Neural-network predictions for real and hypothetical materials (not simulated directly).

compound; space group; system; theory; remark; (1-/0) CTL above the VBM [eV]
AgZn₂AlTe₄; I4̄2m, #121; Al-site vacancy; ML-HSE06; further charges may be stable; 0.55